Estimates, from a fitted model

Subject: Eu3Bi5O12 ML-estimated direct gap
Hi, the value is 1.66 eV.